These calculated values have been blurred a little, so none is exact

approximate DFT-r2SCAN gives Ga migration by the vacancy mechanism in Cu in Fm-3m (fcc, on Cu's site, paired with a vacancy of Cu) a 3D migration barrier of 0.79 eV.

approximate DFT-r2SCAN predicts that migration of the O interstitial in platinum in Fm-3m, #225 (fcc) has a 3D migration barrier of 1.45 eV.

approximate DFT-r2SCAN predicts that Sn migration by the vacancy mechanism in CoSi2 in Fm-3m (fluorite-type, on Co's site, paired with a vacancy of Co) (remark: In r2SCAN the search met a form with two or more host atoms on other elements' sites, 1.5 eV under the path's top) has a 3D migration barrier of 2.9 eV.

approximate DFT-r2SCAN predicts that vacancy-mediated vanadium diffusion on the Ti sublattice in titanium disilicide in Fddd, #70 (C54) has a barrier to migration in the [0 1 1] direction of 4.09 eV.

approximate DFT-r2SCAN gives Sr migration by the vacancy mechanism in HfO2 in Pca21 (polar orthorhombic, on Hf's site, paired with a vacancy of Hf, charge -6) a barrier to migration in the [0 0 1] direction of 2.65 eV.

approximate DFT-r2SCAN predicts that B migration by the interstitial mechanism in ZrO2 in P42/nmc (tetragonal, charge +3) (remark: With this defect the whole of the smaller supercell can distort from the tetragonal structure, and fall in r2SCAN by 0.2 eV) has a (0 0 1) in-plane migration barrier of 0.7 eV.

approximate DFT-r2SCAN predicts that migration of the Pt interstitial in aluminum(III) oxide in R-3c, #167 (corundum, charge state +2, unpaired electrons: 2) (remark: If the spin changes on the way, to 0 unpaired electrons, the barrier in r2SCAN could be as low as 1.50 eV; If the spin changes on the way, to 0 unpaired electrons, the barrier in HSE06 could be as low as 1.47 eV) has a 3D migration barrier of 2.41 eV.

approximate DFT-r2SCAN gives Si migration by the vacancy mechanism in Al in Fm-3m (fcc, on Al's site, paired with a vacancy of Al) a 3D migration barrier of 1 eV.